# Neural-network predictions

1. NbAgSiS4 [P-1]: ML-r2SCAN+rVV10 bulk modulus B 41.0 GPa
2. ZnPt2Sr2 [Cmm2]: ML-DFT (r2SCAN) bulk modulus B 67 GPa